In place of calculations or measurements, all entries below give a machine-learned model's estimate of what the named method would yield. Some random noise has been added.

Within the ML-predicted HSE06 hybrid DFT approximation, the binding energy E_b (positive = bound) for neutral pair from neutral constituents for a vacancy–Zr defect pair (VSi–ZrHf) in HfSiO4 (I4_1/amd) takes the value -1.22 eV.
Note that the ML-predicted r2SCAN meta-GGA bulk-to-interface transfer energy (dopant energy at the best interface site minus that in the semiconductor) for the S_Si substitutional defect at the ScZn$_{12}$ (relaxed from COD 1527690)/Si(111) interface (remark: an idealized interface) is about -1.6 eV.
Within the ML-predicted HSE06 hybrid DFT approximation, the binding energy (positive if they attract) (between neutral defects) for a S–O defect pair (S(O)–O(i)) in anatase (titanium dioxide) takes the value about 0.6 eV.
In the ML-predicted HSE06 hybrid DFT description of a vacancy of Si next to Hf on Ge's site in zinc-blende SiGe (F-43m, an ordered alloy), the association energy (isolated defects minus complex) for neutral pair from neutral constituents is about 3.0 eV.
